Neural-network predictions for possibly hypothetical materials:

## Ba6CuGe2H (space group C2/m)
ML-DFT (r2SCAN) results
maximum plasma frequency: 1.1 eV

## GePSc4 (space group P4/mcc)
ML-DFT (r2SCAN) results
maximum plasma frequency: 3.2 eV

## Pd14RhSb (space group Amm2)
ML-DFT (r2SCAN) results
maximum plasma frequency: 3.7 eV

## Ta3CSb (space group Cmcm)
ML-DFT (r2SCAN) results
maximum plasma frequency: 4.3 eV

## IrSc4Sr (space group Pmma)
ML-DFT (r2SCAN) results
maximum plasma frequency: 2.2 eV

## In2LaNi3PtSr (space group P1)
ML-DFT (r2SCAN) results
maximum plasma frequency: 3.8 eV

## Co2P4Y (space group P41212)
ML-DFT (r2SCAN) results
maximum plasma frequency: 2.7 eV

## Cr2GaSi (space group Imm2)
ML-DFT (r2SCAN) results
maximum plasma frequency: 3.0 eV

## As8Sc3TaZr3 (space group R-3m)
ML-DFT (r2SCAN) results
maximum plasma frequency: 3.8 eV

## AuCoRh2Sc4 (space group R-3m)
ML-DFT (r2SCAN) results
maximum plasma frequency: 3.8 eV

## La3YNi2 (space group C2/m)
ML-DFT (r2SCAN) results
maximum plasma frequency: 2.6 eV

## Ag5Ca2Mg (space group I4/mmm)
ML-DFT (r2SCAN) results
maximum plasma frequency: 6.0 eV

## As3FeNi12 (space group P4/mmm)
ML-DFT (r2SCAN) results
maximum plasma frequency: 3.3 eV

## AuIrNTi2 (space group P4/mmm)
ML-DFT (r2SCAN) results
maximum plasma frequency: 4.6 eV

## ZrCFe (space group Pnma)
ML-DFT (r2SCAN) results
maximum plasma frequency: 2.1 eV

## GaO2SeY4 (space group P2/m)
ML-DFT (r2SCAN) results
maximum plasma frequency: 3.5 eV